At the ML-r2SCAN level, Pt2ZrIn (Fm-3m) shows an average linear thermal expansivity at T = 300 K of 13.0 10⁻⁶/K. According to ML-HSE06, the (100) surface of LuNbO3 (Pnma) (from the bulk band edges) has an ionization potential of 3.74 eV.